Neural-network predictions for materials that may not exist (not first-principles results)

ML-HSE06 on a learned potential's paths run on Be2AlGe2N5 (space group C2221), Be migration by the interstitial mechanism, charge: 2, path: the easiest finished: migration energy barrier = 1.0 eV
ML-r2SCAN on a learned potential's paths run on monoclinic LaMoO5 (space group P21/c, monoclinic), V_La migration, ion charge: 3, path: the easiest finished: migration energy barrier = 1.9 eV
ML-r2SCAN+rVV10 on a learned potential's paths run on tetragonal CaTe2 (space group I4/mcm, tetragonal), Ca interstitial migration, ion charge: 2, path: the easiest finished: migration energy barrier = 0.2 eV
ML-r2SCAN on a learned potential's paths run on Ru2FeSi (space group P4/mmm), Si migration by the vacancy mechanism, path: the easiest finished: migration energy barrier = 1.7 eV
ML-r2SCAN on a learned potential's paths run on tetragonal N5P4 (space group I4/m, tetragonal), V_N migration, path: the easiest finished: migration energy barrier = 2.1 eV
ML-HSE06 on a learned potential's paths run on rhombohedral HfO6Ti2 (space group R-3m, rhombohedral), Hf interstitial migration, ion charge: 2, path: the easiest finished: migration energy barrier = 1.9 eV
ML-HSE06 on a learned potential's paths run on cubic beryllium sulfide (space group F-43m, cubic), V_S migration, ion charge: -2, path: the easiest finished: migration energy barrier = 2.5 eV
ML-HSE06 on a learned potential's paths run on orthorhombic C3Ca2MgO9 (space group P212121, orthorhombic), V_O migration, ion charge: -2, path: the easiest finished: migration energy barrier = 0.6 eV
ML-r2SCAN on a learned potential's paths run on AlGaO3 (space group P-1), Al migration by the vacancy mechanism, charge: 3, path: the easiest finished: migration energy barrier = 1.9 eV
ML-HSE06 on a learned potential's paths run on cubic OSe3Zn4 (space group P-43m, cubic), V_Zn migration, ion charge: 2, path: the easiest finished: migration energy barrier = 0.8 eV
ML-r2SCAN on a learned potential's paths run on orthorhombic Cs2NdScTe4 (space group Pmma, orthorhombic), V_Nd migration, ion charge: 1, path: the easiest finished: migration energy barrier = 1.6 eV
ML-r2SCAN on a learned potential's paths run on tetragonal Li3Sn2 (space group P4/mbm, tetragonal), V_Li migration, path: the easiest finished: migration energy barrier = 0.4 eV
ML-r2SCAN on a learned potential's paths run on orthorhombic NOSc4 (space group Imma, orthorhombic), V_O migration, path: the easiest finished: migration energy barrier = 2.5 eV
ML-r2SCAN on a learned potential's paths run on cubic Ge2Hg3O3S2 (space group F-43m, cubic), V_Hg migration, ion charge: 2, path: the easiest finished: migration energy barrier = 0.4 eV
ML-r2SCAN on a learned potential's paths run on orthorhombic barium disilicate (space group Cmce, orthorhombic), V_Ba migration, ion charge: 2, path: the easiest finished: migration energy barrier = 2.0 eV
ML-r2SCAN+U on a learned potential's paths run on monoclinic LiMoO6Si2 (space group C2/c, monoclinic), V_Li migration, ion charge: 1, path: the easiest finished: migration energy barrier = 1.3 eV
ML-r2SCAN+rVV10 on a learned potential's paths run on hexagonal ordered W0.5Mo0.5Se2 (space group P-6m2, hexagonal), Se interstitial migration, path: the easiest finished: migration energy barrier = 0.3 eV
ML-r2SCAN+U on a learned potential's paths run on orthorhombic zinc silicate (space group Pnma, orthorhombic), V_Zn migration, ion charge: 2, path: the easiest finished: migration energy barrier = 0.8 eV
ML-HSE06 on a learned potential's paths run on rhombohedral CuS3V (space group R-3, rhombohedral), Vac_Cu migration, ion charge: 1, path: the easiest finished: migration energy barrier = 0.6 eV
ML-r2SCAN on a learned potential's paths run on cubic Se4Zr3 (space group Fd-3m, cubic), V_Se migration, path: the easiest finished: migration energy barrier = 1.3 eV
ML-r2SCAN on a learned potential's paths run on tetragonal CuLi2NdOSSe (space group P4/nmm, tetragonal), V_Li migration, ion charge: 2, path: the easiest finished: migration energy barrier = 0.4 eV
ML-r2SCAN on a learned potential's paths run on triclinic Ag2Ge2N3SmW6 (space group P-1, triclinic), W interstitial migration, path: the easiest finished: migration energy barrier = 1.4 eV
ML-r2SCAN on a learned potential's paths run on monoclinic BiGaNi4 (space group C2/m, monoclinic), V_Ni migration, path: the easiest finished: migration energy barrier = 1.0 eV
ML-r2SCAN+rVV10 on a learned potential's paths run on rhombohedral Bi2SSe2 (space group R-3m, rhombohedral), Bi interstitial migration, ion charge: 3, path: the easiest finished: migration energy barrier = 1.2 eV